Surrogate-model predictions

cubic InTe(100) with a cubic Ir(111) overlayer / ML-estimated r2SCAN+rVV10 / work of separation 2.01 J/m²
monoclinic HfSe<sub>3</sub>(001) with a monoclinic Y<sub>2</sub>MoO<sub>6</sub>(010) overlayer / ML-estimated r2SCAN+rVV10 / work of separation 0.32 J/m²
C2/m Ni3Sn4(20-1) on Cmcm LaRh(001) / ML-estimated r2SCAN+rVV10 / work of separation 2.45 J/m²
Pnnm Zr2Se(100) on Cc Cu2GeS3(010) / ML-estimated r2SCAN+rVV10 (remark: this method failed a lab check: work of separation) / work of separation 1.86 J/m²
rhombohedral RbDyS<sub>2</sub>(0001) with a cubic PbS(111) overlayer / ML-estimated r2SCAN+rVV10 / work of separation 0.84 J/m²
P6/mmm HfB2(11-20) on R-3c Ga2O3(01-12) / ML-estimated r2SCAN+rVV10 (remark: this method failed a lab check: work of separation) / work of separation 2.74 J/m²
Pmmn RuB2(100) on Pm-3m NiAl(110) / ML-estimated r2SCAN+rVV10 / work of separation 3.67 J/m²
cubic KCl(100) with a hexagonal AlTi<sub>4</sub>N<sub>3</sub>(0001) overlayer / ML-estimated r2SCAN+rVV10 (remark: this method failed a lab check: work of separation) / work of separation 0.45 J/m²
cubic Au(100) with a hexagonal CoSn(10-10) overlayer / ML-estimated r2SCAN+rVV10 / work of separation 2.56 J/m²
Fm-3m Co(100) on Fm-3m Co2MnAl(111) / ML-estimated r2SCAN+rVV10 / work of separation 4.98 J/m²
cubic BP(110) with a tetragonal InGaP<sub>2</sub>(100) [zincblende (110)] overlayer / ML-estimated r2SCAN+rVV10 / work of separation 1.77 J/m²
cubic K(110) with a hexagonal Ti<sub>2</sub>AlN(0001) overlayer / ML-estimated r2SCAN+rVV10 / work of separation 0.98 J/m²
hexagonal AgAlO<sub>2</sub>(10-10) with a tetragonal CuGaSe<sub>2</sub>(101) overlayer / ML-estimated r2SCAN+rVV10 / work of separation 0.71 J/m²
Al(001)/W5Si3-structured W<sub>5</sub>Si<sub>3</sub>(101) interface / ML-estimated r2SCAN+rVV10 (remark: this method has passed no lab check, and failed one on pairs that react) / work of separation 3.24 J/m²
Pm-3m BaSnO3(100) on I-4 ZnGa2Te4(100) / ML-estimated r2SCAN+rVV10 / work of separation 0.41 J/m²
monoclinic Nb<sub>6</sub>C<sub>5</sub>(021) with a tetragonal WB(001) overlayer / ML-estimated r2SCAN+rVV10 / work of separation 3.04 J/m²